{"formula": "Cmcm VB(010) on P-3m1 CaZn2As2(10-11)", "xc": "ML-r2SCAN+rVV10", "remark": "this method failed a lab check", "W_sep [J/m²]": 2.4}
{"formula": "NbRu(111) on top of LaB6(111)", "xc": "ML-r2SCAN+rVV10", "remark": "this method failed a lab check", "W_sep [J/m²]": 3.2}